silicon aluminum oxynitride glass (Al/(Si+Al) = 0.22, N/(N+O) = 0.5) by ML-r2SCAN+rVV10 (remark: a learned potential made the glass) → density 2.8 g cm⁻³
amorphous Sb75Si15Zr10 oxide by ML-r2SCAN+rVV10 (remark: a learned potential made the glass) → density 5.1 g cm⁻³